Output of a DFT surrogate for known or invented materials.

Sr₂Pt₃AgZn₄ [P-4m2] | ML-r2SCAN | interband contribution to ε_2 at 2 eV 15
Cr₄Te₁₂Si [Im-3m] | ML-r2SCAN | interband contribution to ε_2 at 2 eV 17
RhAgZn₄ [C2/m] | ML-r2SCAN | interband contribution to ε_2 at 2 eV 12
TiVCuSn [R-3c] | ML-r2SCAN | interband contribution to ε_2 at 2 eV 20
Ba₆SrLaCu₈ [P4/mmm] | ML-r2SCAN | interband contribution to ε_2 at 2 eV 8
Hf₃Cu₁₄Au₇ [Cm] | ML-r2SCAN | interband contribution to ε_2 at 2 eV 20
Ba4NbP2 [I-42d] | ML-r²SCAN+rVV10 | interband contribution to ε_2 at 2 eV 6.3
Sc5ZnAl4 [P4/mmm] | ML-r2SCAN | interband contribution to ε_2 at 2 eV 28